Estimated by a model fitted to DFT

Calculations on diffusion of silicon-site niobium via silicon vacancies in 4H-SiC (doubly positive) with ML-HSE yield a migration barrier of 6.05 eV.
With estimated HSE, we obtain for diffusion of interstitial palladium in wurtzite ZnO (triply positive) a migration barrier of 0.99 eV.
Calculations on diffusion of interstitial tin in tetragonal ZrO2 (net charge +4) with surrogate r²SCAN yield a migration barrier of 2.58 eV.
Calculations on diffusion of interstitial aluminum in zincblende ZnS (singly positive) with ML-estimated r²SCAN yield a migration barrier of 1.06 eV.
Calculations on diffusion of phosphorus-site fluorine via phosphorus vacancies in zincblende GaP (triply positive) with ML-HSE yield a migration barrier of 2.45 eV.